Output of a DFT surrogate for known or invented materials (not first-principles results).

At the ML-HSE06 level, C vacancy in SiC in P3m1 (remark: further charges may be stable) shows a transition level above valence band (0/-1) of 2.79 eV.